Within ML-r²SCAN, Ti2NiIrPd3Pt2 (space group R3m) is found to have a Drude plasma energy (maximum over directions) of 3.2 eV.

Ti2Nb3B6 (space group Cmmm) was studied in ML-r²SCAN, where its Drude plasma energy (maximum over directions) equals 4.4 eV.

Mn3Mg3Pt2 (space group No. 164) was studied in ML-r²SCAN, where its Drude plasma energy (maximum over directions) equals 3.8 eV.

Within ML-r²SCAN, Ir3Pd (space group No. 11) is found to have a Drude plasma energy (maximum over directions) of 7.1 eV.

Within ML-r²SCAN, In12Ga3MoPdAu17 (space group Ama2) is found to have a Drude plasma energy (maximum over directions) of 4.9 eV.

Within ML-r²SCAN, Ca4PtSnN2 (space group Amm2) is found to have a Drude plasma energy (maximum over directions) of 4.1 eV.

MgTaNb2N4 (space group P2/m) was studied in ML-r²SCAN, where its Drude plasma energy (maximum over directions) equals 6.8 eV.

Tb10Ge2Bi5P4 (space group No. 141) was studied in ML-r²SCAN, where its Drude plasma energy (maximum over directions) equals 2.6 eV.